Estimates for ideal, clean interfaces

According to ML-r2SCAN+rVV10, Al2O3(11−20) (corundum structure) with a Ga(010) overlayer (remark: this method failed a lab check: a work of adhesion's change between two substrates) has a work of separation of 0.95 J/m².